Rough figures, taken from calculations and perturbed at random

Crystal & Symmetry & System & Method & Remark & Result \\
\hline
zircon-type hafnium silicate & I4$_{1}$/amd, No. 141 & Mg diffusing interstitially, 2+ charge state & approximate r²SCAN & - & [0 0 1] migration barrier 0.08 eV \\
wurtzite gallium nitride & P6$_{3}$mc, No. 186 & C–C defect pair (C$_{Ga}$–C$_{Ga}$) & approximate HSE & - & trap depth E$_{c}$ − E$_{t}$ (-/2-) -0.71 eV \\
4H-silicon carbide & P6$_{3}$mc, No. 186 & Pd diffusing interstitially, neutral charge state & approximate r²SCAN & - & E$_{mig}$ within the (0 0 1) plane 0.8 eV \\
β-silicon nitride & - & Al–B defect pair (Al$_{Si}$–B$_{Si}$) & approximate HSE & the host may rearrange around Al_Si–B_Si(+1) & trap level E$_{t}$ − E$_{v}$ (+/0) 0.92 eV \\